Learned estimates of DFT results for known or invented materials (not calculations):

Calculations on BiLaAs₄O₁₃ (space group #143) with ML-DFT-r2SCAN yield an average volume per atom of 14.3 Å^3/atom. Calculations on the Mn-Ni-Pd-Pt compound Mn₅Ni₅PdPt (space group #2) with ML-DFT-r2SCAN yield an average volume per atom of 12.7 Å^3/atom. Calculations on the Sc-Zn-Sn-Pt compound Sc₂Zn₈SnPt₃₀ (space group #123) with ML-DFT-r2SCAN yield an average volume per atom of 15.1 Å^3/atom. Calculations on Ba2Zn4Al3Sb3O18 (space group P-3m1) with ML-DFT-r2SCAN yield an average volume per atom of 12.4 Å^3/atom. With ML-DFT-r2SCAN, we obtain for cesium protactinium oxide (CsPaO₃) (space group #194) an average volume per atom of 19.0 Å^3/atom. With ML-DFT-r2SCAN, we obtain for the In-Nb-Ir-Sn compound In₂NbIr₄Sn₃ (space group #115) an average volume per atom of 20.1 Å^3/atom. Calculations on the Zr-Co-Pd compound Zr₂Co₃Pd₄ (space group #12) with ML-DFT-r2SCAN yield an average volume per atom of 14.9 Å^3/atom. Calculations on the Ba-Ir-Ag-Sn compound BaIrAgSn₂ (space group #129) with ML-DFT-r2SCAN yield an average volume per atom of 24.9 Å^3/atom. With ML-r2SCAN+rVV10, we obtain for K₃Cs₄Sb₂H₇ (space group #13) an average volume per atom of 29.1 Å^3/atom. Calculations on the Ba-Au-Ga compound Ba₂Au₇Ga₂ (space group #12) with ML-DFT-r2SCAN yield an average volume per atom of 23.9 Å^3/atom. With ML-r2SCAN+rVV10, we obtain for strontium scandium sulfide (SrSc₅S₆) (space group #12) an average volume per atom of 18.8 Å^3/atom. With ML-r2SCAN+rVV10, we obtain for InMnTeS (space group #160) an average volume per atom of 27.4 Å^3/atom. With ML-DFT-r2SCAN, we obtain for calcium cobalt silver germanide (CaCoAgGe) (space group #129) an average volume per atom of 19.3 Å^3/atom. With ML-DFT-HSE06, we obtain for IrNi₂SbS₆ (space group #225) an average volume per atom of 17.6 Å^3/atom. Calculations on Tl₂CsICl₂ (space group #11) with ML-r2SCAN+rVV10 yield an average volume per atom of 37.7 Å^3/atom. Calculations on TbTlP2 (space group Pmm2) with ML-r2SCAN+rVV10 yield an average volume per atom of 24.0 Å^3/atom.